At the ML-hybrid DFT (HSE06) level, a Zr-for-La substitution in KLaNaNbO5 [P4/nmm] (remark: further charges may be stable) shows a transition level ε(0/-) measured from the VBM of 5.0 eV.
According to ML-r²SCAN with HSE06 band edges, a N-for-O substitution in Al4BaO7 [Pmn2_1] (remark: further charges may be stable) has a transition level ε(0/-) measured from the VBM of 2.5 eV.
At the ML-hybrid DFT (HSE06) level, a Mn-for-Ga substitution in GaK6Na3Sb4 [P6_3/mmc] (remark: further charges may be stable) shows a transition level ε(0/-) measured from the VBM of 0.6 eV.
At the ML-r²SCAN with HSE06 band edges level, a La-for-O substitution in strontium orthophosphate [R-3m] (remark: further charges may be stable) shows a transition level ε(0/-) measured from the VBM of 5.4 eV.
According to ML-r²SCAN with HSE06 band edges, an As vacancy in As2Mg2O8Sr [P2_1/c] (remark: further charges may be stable) has a transition level ε(0/-) measured from the VBM of 3.3 eV.
At the ML-DD-RSH-CAM level, K on Bi's site in KBiSe2 [C2/c] (remark: further charges may be stable) shows a transition level ε(0/-) measured from the VBM of 0.3 eV.
According to ML-r²SCAN with HSE06 band edges, Mg on Cu's site in Cu2GaBS4 [I-4] (remark: further charges may be stable) has a transition level ε(0/-) measured from the VBM of 2.6 eV.
According to ML-r²SCAN+rVV10 with HSE06 band edges, an O vacancy in Li3Mo2O13TaU [P-1] (remark: further charges may be stable) has a transition level ε(0/-) measured from the VBM of 3.9 eV.